Crystal & Space group & System & Functional & Remark & E(+1/0) - E$_{VBM}$ [eV] \\
\hline
ordered Mg$_{0.125}$Zn$_{0.875}$O & Cm, #8 & Al$_\text{Mg}$ center & ML-DD-RSH-CAM & further charges may be stable & 4.3 \\
Zn$_2$GeSe$_4$ & Pnma, #62 & Ge$_\text{Zn}$ center & ML-DD-RSH-CAM & further charges may be stable & 1.3 \\